These calculated values have been blurred a little, so none is exact

[approximate HSE06] Ga1 N1, Ca_Ga–Zn_Ga center: binding energy (positive if they attract) (between neutral defects) = 0.36 eV
[approximate HSE06] N2 O1 Si2 in Cmc2₁, C_N–Vac_O center (remark: at or just beyond a band edge in HSE06): transition level above valence band (-2/-3) = 6.72 eV
[approximate HSE06] alpha-quartz SiO2 in P3221, O vacancy: transition level above valence band (+2/0) = 1.92 eV
[approximate HSE06] HfO2 in Pca21, C on O's site next to Zr on Hf's site: transition level above valence band (+3/+1) = 3.25 eV
[approximate r2SCAN] SiC in F-43m, S migration by the interstitial mechanism, 3C, charge 0 (remark: r2SCAN's barrier changed by +0.32 eV from the smaller supercell to the larger, so it may not be converged in the cell's size): migration barrier (in all three dimensions) = 0.5 eV
[approximate HSE06] theta-Al₂O₃, Ga_Al–Hf_Al center: transition level below conduction band (+1/-1) = 0.9 eV
[approximate HSE06] Ge, As_Ge–P_Ge center: transition level above valence band (+1/0) = -0.36 eV
[approximate HSE06] wurtzite AlN in P63mc, vacancy of N next to interstitial H: transition level above valence band (0/-1) = 4.58 eV
[approximate HSE06] hexagonal La2O3 in P-3m1, N on O's site next to Zr on La's site (remark: the host may rearrange around N_O–Zr_La(+5); N_O–Zr_La(+5) may not be converged; N_O(+4) may not be converged): binding energy (positive if they attract) (N_O(+4) + Zr_La(+1) → N_O–Zr_La(+5)) = 0.82 eV
[approximate HSE06] zircon-type HfSiO₄ in I4₁/amd, diffusion of interstitial tungsten, q=+2, unpaired electrons: 2: migration barrier (along [0 0 1]) = 0.91 eV
[approximate HSE06] bixbyite Sc₂O₃ in Ia-3, lanthanum–vacancy pair moving on the scandium sublattice, q=-3: migration barrier (in all three dimensions) = 2.53 eV
[approximate HSE06] Hf1 O4 Zr1 in Pc, Si_Hf–Vac_Zr center, atomically ordered alloy (remark: Si_Hf–v_Zr(-4) may not be converged; Si_Hf–v_Zr can rearrange into a lower defect; v_Zr can rearrange into a lower defect): binding energy (positive if they attract) (Fermi level at mid-gap) = 1.79 eV
[approximate HSE06] hexagonal BN, B_N–Si_B center (remark: B_N–Si_B(-3) may not be converged): transition level below conduction band (-1/-3) = 0.1 eV
[approximate HSE06] monoclinic ZrO₂ in P2₁/c, F_O–Ge_Zr center: transition level above valence band (+1/-1) = 3.18 eV
[approximate HSE06] Si, Vac_Si–Oᵢ center: transition level above valence band (0/-1) = 0.95 eV
[approximate HSE06] α-SnO, F_O–Ga_Sn center: binding energy (positive if they attract) (between neutral defects) = 0.74 eV
[approximate HSE06] beta-Ga₂O₃, N_O–Vac_Ga center (remark: N_O–v_Ga can rearrange into a lower defect; v_Ga(+1) can rearrange into a lower defect; the host may rearrange around v_Ga(+1); v_Ga can rearrange into a lower defect): binding energy (positive if they attract) (N_O(+3) + v_Ga(+1) → N_O–v_Ga(+4)) = 7.06 eV
[approximate HSE06] In1 P1, C_P–Vac_P center: binding energy (positive if they attract) (Fermi level at the valence band's top) = 1.13 eV
[approximate HSE06] As1 Ga1, Be_Ga–Cu_Ga center: binding energy (positive if they attract) (Be_Ga(-1) + Cu_Ga(0) + h⁺ → Be_Ga–Cu_Ga(0)) = 0.82 eV